| crystal | space group | theory | α_dir(589 nm) [per μm] |
|---|---|---|---|
| monoclinic Li2 S10 Sc1 Y5 | Cm | ML-r²SCAN shifted to the HSE06 gap + spin-orbit coupling | 0.0 |